Neural-network predictions for possibly hypothetical materials.

- TiN (001)/lithiophosphate-type Li3PO4 (010): ML-r²SCAN+rVV10 (remark: this method failed a lab check) work of separation 0.65 J/m²